Machine-learning estimates, not calculations

Fe_int in charge state +3 in SiC in P63mc (4H) was studied in surrogate r2SCAN, where its kinetic barrier to long-range diffusion equals 2.82 eV. Within ML-r2SCAN, the interstitial Pt atom carrying total charge 0 in ZnTe in F-43m (zinc-blende) is found to have a migration enthalpy of 0.52 eV. Within surrogate HSE06, Pd(i) carrying total charge +4 in bixbyite Sc2O3 is found to have an activation energy for migration of 2.35 eV. Within ML-predicted r2SCAN, diffusing Mn interstitials in charge state +3 in Hf0.5Zr0.5O2 in hafnia's polar orthorhombic form, with Hf and Zr in alternate (001) planes is found to have a migration enthalpy of 2.04 eV. The Re interstitial with charge +1 in hexagonal La2O3 was studied in ML-r2SCAN, where its migration barrier equals 1.57 eV. Within surrogate r2SCAN, the -1 state of interstitial Ga in diamond is found to have a diffusion barrier of 4.21 eV.